Calculated results with some random noise added

α-GaN, first-neighbour pair formed by the In_Ga substitutional defect and a single B atom replacing Ga / approximate HSE06 / transition level above valence band (+1/0) 0.12 eV
TiO2, In_Ti–V_Ti pair, q = -5, anatase / approximate r2SCAN (remark: The guest and the vacancy have formal charges of one sign, so they may repel, and be kept together only by the definition) / long-range migration barrier (along [0 1 0]) 2.17 eV
bixbyite Y2O3, Ca on Y's site next to Ca on Y's site / approximate HSE06 (remark: the host may rearrange around Ca_Y–Ca_Y(+1); the host may rearrange around Ca_Y(+1)) / pair binding energy for a Fermi level at the host's own trapped hole's level -0.27 eV
4H-SiC, nearest-neighbor pair of substitutional Ge on the Si sublattice and F in place of one C atom / approximate HSE06 / energy lowering upon pairing, F_C(-1) + Ge_Si(0) → F_C–Ge_Si(-1) 0.98 eV
c-In2O3, Sn on the In sublattice next to the C-on-O substitution / approximate HSE06 (remark: C_O–Sn_In(+5) may not be converged) / transition level above valence band (+5/+2) 1.75 eV
Y3Al5O12 (Ia-3d), interstitial Ge atoms with charge +4, garnet / approximate r2SCAN (remark: r2SCAN's barrier changed by -0.59 eV from the smaller supercell to the larger, so it may not be converged in the cell's size; In r2SCAN a form with the displaced host atom further from the guest, or the host further rearranged, lies up to 0.6 eV below the lowest compact form) / rate-limiting migration barrier (in all three dimensions) 1.96 eV
rhombohedral YOF, interstitial Au carrying total charge +1 / approximate HSE06 / long-range migration barrier (within the (0 0 1) plane) 1.72 eV
orthorhombic Si2N2O, C on N's site next to O on N's site / approximate HSE06 (remark: C_N–O_N(0) has rearranged away from the named sites) / transition level above valence band (0/-2) 5.59 eV
zinc-blende GaAs (F-43m), Se_As-Te_As pair / approximate HSE06 / binding energy (positive if they attract) (Fermi level at mid-gap) -0.22 eV
monoclinic HfO2 (P21/c), single Sn atom replacing Hf adjacent to a single Sn atom replacing Hf / approximate HSE06 / location of ε(0/-2) above the valence band edge 4.81 eV
MgO (Fm-3m), interstitial Ti atoms in the +2 charge state, rock-salt, unpaired electrons: 2 / approximate r2SCAN (remark: In r2SCAN a form with the displaced host atom further from the guest, or the host further rearranged, lies up to 0.2 eV below the lowest compact form) / migration barrier (in all three dimensions) 1.13 eV
silicon, P occupying one Si site with interstitial C as its nearest neighbour / approximate HSE06 / fixed-charge binding energy (q = +1) 0.21 eV
α-Al2O3 (R-3c), V_Al vacancy beside Ge substituting for Al / approximate HSE06 (remark: Ge_Al–v_Al can rearrange into a lower defect; v_Al can rearrange into a lower defect) / association energy for Ge_Al(+1) + v_Al(-2) → Ge_Al–v_Al(-1) 1.45 eV
α-quartz SiO2 (P3221), complex of an empty Si lattice site and S substituting for O at nearest-neighbour separation / approximate HSE06 (remark: S_O–v_Si(-4) may not be converged; v_Si(-4) may not be converged) / binding energy (positive if they attract) (S_O(0) + v_Si(-4) → S_O–v_Si(-4)) 1.69 eV
rhombohedral LaAlO3, single N atom replacing O directly beside a single La vacancy / approximate HSE06 / binding energy (attraction positive) for N_O(+3) + v_La(-2) → N_O–v_La(+1) 3.9 eV
baddeleyite (ZrO2), vacant O site and substitutional Sr on the Zr site on neighbouring sites / approximate HSE06 (remark: the host may rearrange around Sr_Zr–v_O(+2); the host may rearrange around Sr_Zr(0)) / energy lowering upon pairing, Sr_Zr(0) + v_O(+2) → Sr_Zr–v_O(+2) 0.79 eV